Estimates, from a fitted model

# ML-estimated thermal conductivity k [W/(m K)]; ML-estimated volume per atom [Å³ per atom]; ML-estimated melting point [kelvin]
DyNiSe: 8.8 18.9 1690
Ni3Al2Se2: 10.3 15.0 1173
Ag9BiTe6: 0.228 25 977
Sr3Sb2: 1.31 37 1695
BeZr2Se5: 2.04 22 1610
KAsS2: 1.51 28 690
Pr0.08Y0.92: 8.4 33 1544
Fe2AlC: 17.9 10.5 1675